Estimates, from a fitted model

# ML-estimated band gap [electron volts]; ML-estimated Debye temperature θ_D [K]; ML-estimated average volume per atom [Å³]
CaDy2O10Pt3 | 1.9 388 11.9
K2VCu0.25Ag0.75S4 (Fddd) | 1.8 206 26
Sr2MnGe2S5.2Se0.8O | 3.0 258 24
Cd9Hg3LuSe15Yb | 1.4 169 27
Al0.93Pr0.07H3 (Fm-3m) | 3.9 664 8.9
I2O4Rb4Te | 3.7 145 29
Br3Rh | 1.5 164 26
Sr0.92Ba0.08TiN2 | 1.7 435 14.7
Cl2O13Sb8Zr | 3.2 254 17.4
Ca4CuO12Re2 | 1.9 398 12.1
NiO0.98F0.02 | 3.9 597 9.1
Co0.97Pd0.03Cl2 | 3.7 206 21
AlTe2Y | 0.73 214 28
InP0.8Sb0.2 | 0.9 269 27
Br4Na2Pd | 1.8 160 29
As2La8Se15 | 1.4 239 27
CuF6FeK | 3.3 321 13.9
CrAg(AsS3)2 | 1.3 233 21
BaAg0.8Tl1.2SnS4 | 2.1 182 27
Be2Se4Si (#148) | 3.1 324 20
HgS4SnZr | 1.5 210 24
Ge0.03Mg0.97O | 7.1 923 9.4
GeTe0.2Se0.8 | 0.75 216 24
CsTbCdSe2.88O0.12 | 2.5 166 31